Estimated by a model fitted to DFT

formula  functional  remark  work of separation [J/m^2]
Fd-3m LaMg2(110) on Pm-3m YAg(110)  ML-r2SCAN+rVV10  -  1.94
P63/mmc NbSe2(0001) on Fm-3m Li2Te(111)  ML-r2SCAN+rVV10  this method failed a lab check: work of separation  0.44